Learned estimates of DFT results for possibly hypothetical materials.

Calculations on As6O6S2 (space group P-1) with ML-DFT-r2SCAN yield a shear modulus of 6.3 GPa.

Calculations on Mg2CuSb2Pd6Rh (space group P-6m2) with ML-DFT-HSE06 yield an estimated band gap of 0.00 eV.

Calculations on Sb6RhSe6S2 (space group P2) with ML-DFT-HSE06 yield an estimated band gap of 0.07 eV.

With ML-r²SCAN+rVV10 with HSE06 band edges, we obtain for the CsCl(110)/ZnWO4(010) interface a valence offset (film less substrate) of 0.38 eV.

Calculations on the NbC(100)/single-layer PtSe2 junction with ML-r²SCAN+rVV10 with HSE06 band edges (remark: this method failed a lab check) yield an electron barrier of 0.55 eV.

Calculations on the Cs2PtC2(10-10)/AlAs(110) interface with ML-r²SCAN+rVV10 with HSE06 band edges yield a valence offset (film less substrate) of 1.80 eV.

Calculations on Ibam Ba2ZnBi2(110) on R-3m CuRhO2(01-12) with ML-r²SCAN+rVV10 with HSE06 band edges yield a valence offset (film less substrate) of 1.47 eV.

With ML-DFT-r2SCAN, we obtain for Li4B3C5 (space group P-6m2) an estimated band gap of 0.00 eV.